Approximate values from a learned model (not simulated directly).

Ag2In2TeSe3 (space group C2), at 300 K
functional: ML-r2SCAN
lattice contribution to the thermal conductivity with 100 nm grains: 0.49 W/m-K

SrInGa (space group C2/m)
functional: ML-r2SCAN
ρλ: 39.7 ×10⁻¹⁶ Ω m²

RuNb2O6 (space group Amm2)
functional: ML-r2SCAN+U
effective mass of holes in the c direction: 2.58 m0

Sr2La7Y2Rh36 (space group I-4m2)
functional: ML-r2SCAN
bulk modulus B: 155 GPa

Th2GeP (space group Cmcm)
functional: ML-r2SCAN
optical reflectivity R at 450 nm: 41.4 %

Pt3CSb (space group P-1)
functional: ML-r2SCAN
elastic modulus (E): 83 GPa

W2Mo9 (space group C2/m)
functional: ML-r2SCAN
Im ε_inter at ħω = 0.5 eV: 27.2

CsBiSiS4 (space group P212121)
functional: ML-r2SCAN+rVV10 and r2SCAN
largest electromechanical coupling k_t²: 0.22 %